Within ML-HSE06 on a learned potential's paths, Sc migration by the vacancy mechanism in ZrSc3Ta2PO14 (P-1) (charge: 3, path: the easiest) is found to have an E_mig of 2.40 eV.
Within ML-HSE06 on a learned potential's paths, sulfur diffusion via vacancies in monoclinic NiRuS₄ (P2₁/c, #14) (ion charge: -2, path: the easiest) is found to have an E_mig of 1.74 eV.
Within ML-r2SCAN on a learned potential's paths, interstitial sulfur (Sᵢ) diffusion in tetragonal Am₄S₇ (P-42m, #111) (path: the easiest) is found to have an E_mig of 0.29 eV.
Within ML-HSE06 on a learned potential's paths, nickel diffusion via vacancies in rhombohedral NiBr₂ (nickel bromide) (R-3m, #166) (ion charge: 2, path: the easiest) is found to have an E_mig of 0.99 eV.
Radium diffusion via vacancies in orthorhombic RaCdSiS₄ (Ama2, #40) (ion charge: 2, path: the easiest) was studied in ML-HSE06 on a learned potential's paths, where its E_mig equals 1.00 eV.
Ruthenium diffusion via vacancies in tetragonal Ru₅AlB₂ (I4/mcm, #140) (path: the easiest) was studied in ML-r2SCAN on a learned potential's paths, where its E_mig equals 2.40 eV.
Oxygen diffusion via vacancies in monoclinic Hf(TeO₃)₂ (P2₁/c, #14) (ion charge: -2, path: the easiest) was studied in ML-r2SCAN on a learned potential's paths, where its E_mig equals 0.61 eV.
Yttrium diffusion via vacancies in orthorhombic Y₃SbO₇ (C222₁, #20) (ion charge: 3, path: the easiest) was studied in ML-r2SCAN on a learned potential's paths, where its E_mig equals 2.55 eV.
Zn migration by the vacancy mechanism in Zn2In2Sb2Te2PbSe (P-1) (charge: 1, path: the easiest) was studied in ML-HSE06 on a learned potential's paths, where its E_mig equals 1.15 eV.
Within ML-r2SCAN+rVV10 on a learned potential's paths, sulfur diffusion via vacancies in orthorhombic Sn₂S₃ (tin sesquisulfide) (Pnma, #62) (ion charge: -2, path: the easiest) is found to have an E_mig of 0.76 eV.
Strontium diffusion via vacancies in orthorhombic SrZrO₃ (strontium zirconate) (Pnma, #62) (ion charge: 2, path: the easiest) was studied in ML-HSE06 on a learned potential's paths, where its E_mig equals 3.26 eV.
Li migration by the vacancy mechanism in K3LiAc2Mo3O14 (P21/m) (charge: 1, path: the easiest) was studied in ML-r2SCAN on a learned potential's paths, where its E_mig equals 1.15 eV.